Surrogate-model predictions

| compound | functional | work of separation (WoS) [J/m²] |
|---|---|---|
| cubic InP(100) on top of tetragonal ZnSiAs2(101) | ML-r2SCAN+rVV10 | 1.12 |
| TiSi2(010) [Cmcm] on top of rock-salt TbAs(100) | ML-r2SCAN+rVV10 | 1.85 |
| hexagonal Hf(10-10) on top of β-Ta2N(10-10) | ML-r2SCAN+rVV10 | 4.26 |
| cubic TbHg(111) on top of tetragonal MnIr(101) | ML-r2SCAN+rVV10 | 3.35 |